Estimated by a model fitted to DFT

Q: What does surrogate r2SCAN+rVV10 give for cubic GaN(110) on a cubic KBr(100) substrate?
A: The ideal work of separation (W_sep) is 0.7 J/m^2.

Task: estimate the surrogate r2SCAN+rVV10 result for rhombohedral Ti8C5(0001) on a Td-WTe2(001) substrate.
Answer: ideal work of separation (W_sep) 2.1 J/m^2

Task: estimate the surrogate r2SCAN+rVV10 result for P-6m2 LiPd(10-10) on P63/mcm Ta5N6(0001).
Answer: ideal work of separation (W_sep) 2.8 J/m^2

Task: estimate the surrogate r2SCAN+rVV10 result for bcc V(100) on a cubic BaS(100) substrate (remark: this method failed a lab check: work of separation).
Answer: ideal work of separation (W_sep) 1.1 J/m^2

Q: What does surrogate r2SCAN+rVV10 give for rhombohedral NaRhO2(0001) on a tetragonal HfO2(101) substrate?
A: The ideal work of separation (W_sep) is 0.8 J/m^2.

Q: What does surrogate r2SCAN+rVV10 give for Fm-3m TbTe(100) on P-3m1 Li2CeP2(0001) (remark: this method failed a lab check: work of separation)?
A: The ideal work of separation (W_sep) is 0.5 J/m^2.

Task: estimate the surrogate r2SCAN+rVV10 result for P-3m1 SrZn2P2(10-11) on C2/m GaTe(20-1).
Answer: ideal work of separation (W_sep) 0.3 J/m^2

Q: What does surrogate r2SCAN+rVV10 give for fcc Co(100) on an orthorhombic NaAlF4(010) substrate (remark: this method failed a lab check: work of separation)?
A: The ideal work of separation (W_sep) is 0.2 J/m^2.

Task: estimate the surrogate r2SCAN+rVV10 result for tetragonal CuInS2(110) on an α-SrTa2O6(001) substrate.
Answer: ideal work of separation (W_sep) 0.5 J/m^2

Task: estimate the surrogate r2SCAN+rVV10 result for tetragonal MoSi2(110) on a tetragonal Ti4O5(101) substrate.
Answer: ideal work of separation (W_sep) 3.4 J/m^2

Task: estimate the surrogate r2SCAN+rVV10 result for tetragonal Sn(100) on a cubic Si(111) substrate (remark: this method failed a lab check: work of separation).
Answer: ideal work of separation (W_sep) 1.9 J/m^2

Q: What does surrogate r2SCAN+rVV10 give for cubic CdF2(111) on a cubic C(111) substrate?
A: The ideal work of separation (W_sep) is 1 J/m^2.

Task: estimate the surrogate r2SCAN+rVV10 result for cubic CdTe(110) on an antiperovskite Na3OCl(110) substrate.
Answer: ideal work of separation (W_sep) 0.6 J/m^2

Q: What does surrogate r2SCAN+rVV10 give for the CaF2(111)/Hf(0001) interface (remark: this method failed a lab check: a work of adhesion's change between two substrates)?
A: The separation work is 0.7 J/m^2.

Task: estimate the surrogate r2SCAN+rVV10 result for fcc Pt(100) on an orthorhombic BaTiO3(100) substrate (remark: this method failed a lab check: work of separation).
Answer: ideal work of separation (W_sep) 2.1 J/m^2

Task: estimate the surrogate r2SCAN+rVV10 result for trigonal AlPO4(0001) on a cubic SrCl2(111) substrate.
Answer: ideal work of separation (W_sep) 0.9 J/m^2

Task: estimate the surrogate r2SCAN+rVV10 result for Pm-3m Ca3BiN(110) on Pmc21 ScAlN2(110) [wurtzite (10-10)].
Answer: ideal work of separation (W_sep) 1.6 J/m^2

Task: estimate the surrogate r2SCAN+rVV10 result for P-3m1 Ni2In3(10-10) on Pm-3m NiAl(110).
Answer: ideal work of separation (W_sep) 2.4 J/m^2

Task: estimate the surrogate r2SCAN+rVV10 result for F-43m BeTe(111)A on Fm-3m Be2C(111).
Answer: ideal work of separation (W_sep) 0.5 J/m^2

Q: What does surrogate r2SCAN+rVV10 give for tetragonal Y2BiO2(001) on a hexagonal Ti5Si3(10-10) substrate?
A: The ideal work of separation (W_sep) is 2.5 J/m^2.

Q: What does surrogate r2SCAN+rVV10 give for hcp Er(10-10) on a B2 VTc(111) substrate?
A: The ideal work of separation (W_sep) is 3.8 J/m^2.

Q: What does surrogate r2SCAN+rVV10 give for cubic Mo3Ge(100) on an orthorhombic SrCaSn(100) substrate (remark: this method failed a lab check: work of separation)?
A: The ideal work of separation (W_sep) is 1.8 J/m^2.

Task: estimate the surrogate r2SCAN+rVV10 result for L12 ThRh3(111) on a C15 MgCu2(111) substrate.
Answer: ideal work of separation (W_sep) 3.6 J/m^2

Task: estimate the surrogate r2SCAN+rVV10 result for B2 VTc(111) on a SiO2(100) (P43212) substrate (remark: this method failed a lab check: work of separation).
Answer: ideal work of separation (W_sep) 3.3 J/m^2

Q: What does surrogate r2SCAN+rVV10 give for hexagonal Ti(0001) on a proustite Ag3AsS3(11-20) substrate (remark: this method failed a lab check: work of separation)?
A: The ideal work of separation (W_sep) is 3.1 J/m^2.

Q: What does surrogate r2SCAN+rVV10 give for hexagonal Ta2GaC(0001) on a tetragonal W2B(001) substrate?
A: The ideal work of separation (W_sep) is 6 J/m^2.

Task: estimate the surrogate r2SCAN+rVV10 result for cubic Nb3Pt(111) on a rhombohedral BaGeF6(11-20) substrate (remark: this method failed a lab check: work of separation).
Answer: ideal work of separation (W_sep) 0.9 J/m^2

Task: estimate the surrogate r2SCAN+rVV10 result for γ′-Cu3Al(100) on a tetragonal ZnF2(100) substrate (remark: this method failed a lab check: work of separation).
Answer: ideal work of separation (W_sep) 1.1 J/m^2

Task: estimate the surrogate r2SCAN+rVV10 result for I41/amd Sn(110) on F-43m InP(110) (remark: this method failed a lab check: work of separation).
Answer: ideal work of separation (W_sep) 0.9 J/m^2

Q: What does surrogate r2SCAN+rVV10 give for orthorhombic Cu3Sn(100) on a hexagonal NbSe2(0001) substrate?
A: The ideal work of separation (W_sep) is 0.9 J/m^2.

Q: What does surrogate r2SCAN+rVV10 give for hexagonal BeO(11-20) on a cubic ScNiBi(110) substrate?
A: The ideal work of separation (W_sep) is 0.5 J/m^2.

Task: estimate the surrogate r2SCAN+rVV10 result for C15 ZrW2(110) on an orthorhombic RuAs2(010) substrate (remark: this method failed a lab check: work of separation).
Answer: ideal work of separation (W_sep) 3.9 J/m^2